Approximate values from a learned model for real and hypothetical materials (not simulated directly)

Compound, Space group, System, Functional, Remark, Result
amorphous Sb–Te (35 at.% Sb and 65 at.% Te), -, -, an ML model of a learned potential, -, density (d) 6.08 g cm⁻³
InP (110) [F-43m]/BaPdS2 (010) [Cmcm] junction, -, -, ML-r²SCAN+rVV10 with HSE06 band edges, -, VBO (InP relative to BaPdS2) 0.45 eV
Al(111) on O-ended PtCoO2(01−11) (delafossite structure), -, -, ML-r²SCAN+rVV10, this method failed a lab check, work of interfacial separation per unit area 3.03 J/m^2
YScO3, Pnma, F on O's site, ML-r²SCAN with HSE06 band edges, further charges may be stable, (+1/0) donor level above the valence band 5.54 eV
LiCuMgGeTe4, I-4, (110) surface, ML-r2SCAN, -, nitrogen adsorption energy calculated with the r²SCAN functional 1.26 eV
PtSnSe, Pca2_1, nitrogen replacing selenium, ML-r²SCAN with HSE06 band edges, further charges may be stable, (0/-1) acceptor level above the valence band 0.49 eV
Rh2PtZn3 (111) surface, P4/mmm, -, ML-r²SCAN+rVV10, -, work function 4.76 eV
ordered Mg0.4375Hg0.5Zn0.0625O, C2/m, -, ML-r2SCAN, -, hole effective mass 1.82 m_0
Y3Ge5 on Cd2SeTe(001), -, -, ML-r²SCAN with HSE06 band edges, this method failed a lab check, n-type SBH -0.25 eV
Cu2O (110) [Pn-3m]/Rb2PbCl6 (111) [Fm-3m] stack, -, -, ML-r²SCAN+rVV10, this method failed a lab check, interface separation energy 1.14 J/m^2
Ca9Ir4O3, P6_3/mmc, "neutral calcium vacancy, under calcium-rich conditions", ML-r2SCAN, -, E_form 2.19 eV
Hf3S4, R32, -, ML-r2SCAN, -, orientation-averaged linear expansion coefficient α(300 K) 7.9 ×10⁻⁶ K⁻¹